A fitted model's guesses (not first-principles results):

Calculations on the (210) NbRuSb surface [F-43m] with an ML model of the study of adsorption in HSE06+D4 (starting from r²SCAN's structures) yield a hydrogen adsorption energy E_ads at the HSE06-D4 level of -0.90 eV.

With ML-G0W0 with spin-orbit coupling, we obtain for PbTi3O8 [R-3m] a predicted bandgap energy of 2.86 eV.